Formula; Symmetry; System; Functional; Remark; Result
BiInIr2Nb2; #122; (101) surface plane; ML-r2SCAN+rVV10; -; surface energy 2.16 J/m²
Cr2Cd2Fe3O12; F-43m; -; ML-r2SCAN+U; -; bulk elastic modulus 152 GPa
Ni2PdHf4; R-3; -; ML-DFT-r2SCAN; -; heat of formation -0.44 eV per atom
Cu9Ge2Y; #127; (201) surface plane; ML-DFT-r2SCAN; -; surface energy 1.45 J/m²
Sr6Hf2ScAlO13; Cmcm; -; ML-HSEsol; without LO-TO splitting; ω_max(Γ) 844 cm^-1
Br2Ca2O2Zn; #139; calculated at 300 K; ML-r2SCAN+rVV10; -; lattice contribution to thermal conductivity in the isotopically pure limit 3.6 W m⁻¹ K⁻¹
Mo3O23Rb4Sb4Ti; #1; (001) surface plane; ML-DFT-r2SCAN; -; surface energy 0.45 J/m²
Si1−xGex (x = 0.875)/Si1−xSnx (x = 0.03125) on Ge(110); -; -; ML-HSE06+SOC; this method failed a lab check; VBO (first layer relative to the second layer) 0.44 eV
Fe8Ta2Si; C2/m; (51-1) surface; ML-DFT-r2SCAN; -; WF 4.69 eV
La2Li3Ni2O8; #2; -; ML-r2SCAN+U; -; effective mass of holes 1.61 mₑ
amorphous Sb60Si28Ta12 oxynitride with 14% N; -; -; an ML model of a learned potential; -; mass per unit volume 4.80 g/cc
amorphous La58Mo42 oxynitride with 11% N; -; -; ML-r2SCAN+rVV10; a learned potential made the glass; density (d) 6.02 g/cc